Task: estimate the ML-r2SCAN meta-GGA result for the Sr-Ag-Ti compound SrAg$_{5}$Ti$_{2}$ in Immm, No. 71.
Answer: minimum unscreened plasma frequency 2.35 eV

Q: What does ML-r2SCAN meta-GGA give for the Fe-Ni-La compound FeNi$_{5}$La$_{4}$ in C2/m, No. 12?
A: The minimum unscreened plasma frequency is 1.80 eV.